Ta2FeMg2O8 [C2/c] by ML-HSE => optical permittivity ε_opt 3.90
a-Ge0.92Y0.08O1.042N0.612 by ML-r²SCAN (remark: a learned potential made the glass) => ΔE_f -1.58 eV per atom
amorphous 56.8Al2O3-23.4Ta2O5-19.8GeO2 (mol%) by ML-r²SCAN (remark: a learned potential made the glass) => predicted E_g including tail states 3.91 eV
Fe2SBr2 [C2] by ML-r²SCAN+rVV10 => predicted bandgap energy 0.75 eV